Learned estimates of DFT results for known or invented materials (not first-principles results).

1. Na2Li4Y3In5F30 (P-4): ML-DFT (r2SCAN) (remark: without LO-TO splitting) ω_max(Γ) 567 cm^-1
2. ordered Ca0.25Ba0.75S (I-42m): ML-DFT (r2SCAN) (remark: without LO-TO splitting) ω_max(Γ) 259 cm^-1
3. CsBa2SmHf2Se8 (P-1): ML-r2SCAN+rVV10 (remark: without LO-TO splitting) ω_max(Γ) 232 cm^-1
4. phase II Na2SO4: ML-DFT (r2SCAN) (remark: without LO-TO splitting) ω_max(Γ) 1204 cm^-1
5. NiMoF6 (R-3): ML-r2SCAN+U (remark: without LO-TO splitting) ω_max(Γ) 633 cm^-1
6. Ca3P2O8 (I-42m): ML-r2SCAN0 (remark: without LO-TO splitting) ω_max(Γ) 1112 cm^-1
7. SrLaMoO6 (P1): ML-r2SCAN+U (remark: without LO-TO splitting) ω_max(Γ) 895 cm^-1
8. MnNiCu4 (R-3m): ML-DFT (r2SCAN) (remark: without LO-TO splitting) ω_max(Γ) 271 cm^-1